Estimates from a network trained on simulations

Li$_2$CO$_3$ (001) covered by Sr (111); ML-r²SCAN+rVV10 with HSE06 band edges; electron barrier 1.41 eV
YTaO$_4$ ($\bar{1}$11) covered by CuZn (110); ML-r²SCAN+rVV10 with HSE06 band edges; electron barrier 1.73 eV
GaPO$_4$ (01$\bar{1}$2) covered by TiN (001); ML-r²SCAN+rVV10 with HSE06 band edges; electron barrier 1.82 eV
K-terminated KMgF$_3$ (001) covered by Nb (110); ML-r²SCAN+rVV10 with HSE06 band edges; electron barrier 3.12 eV
SnO2-terminated BaSnO$_3$ (001) covered by Be (0001); ML-r²SCAN+rVV10 with HSE06 band edges; electron barrier -0.30 eV
Sb(0001) on Y2Si2O7(110) (thortveitite structure); ML-r²SCAN+rVV10 with HSE06 band edges; electron barrier 3.32 eV
La$_2$SiO$_5$ ($\bar{1}$01) covered by Ir (001); ML-r²SCAN+rVV10 with HSE06 band edges; electron barrier 3.43 eV
YAlO$_3$ (001) covered by Pt (001); ML-r²SCAN+rVV10 with HSE06 band edges; electron barrier 4.24 eV
CuAlO$_2$ (01$\bar{1}$2) covered by Pt (111); ML-r²SCAN+rVV10 with HSE06 band edges; electron barrier 2.21 eV
LaInO$_3$ (100) covered by Cu$_3$Au (111); ML-r²SCAN+rVV10 with HSE06 band edges; electron barrier 1.72 eV
rutile-type TiO$_2$ (100) covered by Zr (0001); ML-r²SCAN+rVV10 with HSE06 band edges; electron barrier 0.31 eV
Al(111) on KMgF3(110) (cubic perovskite structure); ML-r²SCAN+rVV10 with HSE06 band edges; electron barrier 2.50 eV
LiF (110) covered by Cd (0001); ML-r²SCAN+rVV10 with HSE06 band edges; electron barrier 5.78 eV
CoAl(110) on Zr-ended CaZrO3(010) (orthorhombic perovskite structure); ML-r²SCAN+rVV10 with HSE06 band edges; electron barrier 2.20 eV
InTaO$_4$ (010) covered by Rh (111); ML-r²SCAN+rVV10 with HSE06 band edges; electron barrier 2.04 eV
MgSiN$_2$ (100) covered by CuPd (110); ML-r²SCAN+rVV10 with HSE06 band edges; electron barrier 3.55 eV